ML estimates for materials that may not exist:

Calculations on ScB2C (space group Pbam, No. 55) with ML-r2SCAN yield an electronic density of states at the Fermi level N(EF) of 0.20 per eV per atom.
Calculations on V2Co2Ni2SnO13 (space group I41md, No. 109) with ML-r2SCAN+U yield an interband imaginary permittivity ε″ at 0.5 eV of 12.
With ML-r2SCAN + spin-orbit coupling, we obtain for MgAl2GeP4 (space group I-42m) a r2SCAN gap with SOC of 1.7 eV.
Calculations on LiSc3SiS7 (space group P63, No. 173) with ML-HSE06 yield a predicted energy gap including spin-orbit interaction of 2.7 eV.
Calculations on Ti36AsTe35 (space group P-6m2) with ML-r2SCAN yield a predicted energy gap including spin-orbit interaction of 0.0 eV.
With ML-r2SCAN+U, we obtain for Cu2AuF8 (space group P-1) a B/G of 2.5.
With ML-r2SCAN, we obtain for Sc8AuTe4P3 (space group R-3m, No. 166) an electronic density of states at the Fermi level N(EF) of 0.44 per eV per atom.
With ML-r2SCAN, we obtain for HfGeS4 (space group P1, No. 1) a r2SCAN band gap before spin-orbit correction of 1.4 eV.